Properties predicted by machine learning for materials that may not exist:

ML-r2SCAN run on monoclinic TiNb3S6 (Pm), (012) facet finished: surface energy σ = 0.9 J/m²
ML-r2SCAN run on Cs2CdZnBi2 (Ibam), (130) surface finished: surface energy σ = 0.2 J/m²
ML-r2SCAN run on trigonal Sr6Ag2O (P3), (0001) facet finished: surface energy σ = 0.4 J/m²
ML-r2SCAN run on triclinic Y2Mo4O15 (P-1), (101) facet finished: surface energy σ = 0.5 J/m²